Properties predicted by machine learning for materials that may not exist.

ordered ZrSb₀.₅As₀.₅ (R3m, #160)
functional: ML-DFT (r2SCAN)
predicted energy gap: 0.00 eV

Si₂PrGe (P4mm, #99)
functional: ML-DFT (r2SCAN)
remark: 4f levels left out
predicted energy gap: 0.00 eV

Cr₂TaSe₄ (C2/m, #12)
functional: ML-r2SCAN+rVV10
predicted energy gap: 0.00 eV

NaAlZn₂Te₂S₂ (P-3m1, #164)
functional: ML-r2SCAN+rVV10
predicted energy gap: 1.41 eV

Zr₂VCo₃ (P6₃/mmc, #194)
functional: ML-DFT (r2SCAN)
predicted energy gap: 0.00 eV

Sc₃Mn₂Co₆SnSb₄ (R3m, #160)
functional: ML-DFT (r2SCAN)
predicted energy gap: 0.00 eV

Cs₃In₅Ga₄ (I-4m2, #119)
functional: ML-r2SCAN+rVV10
predicted energy gap: 0.32 eV

GdGaO₃ (R-3c, #167)
functional: ML-r2SCAN+U
predicted energy gap: 4.66 eV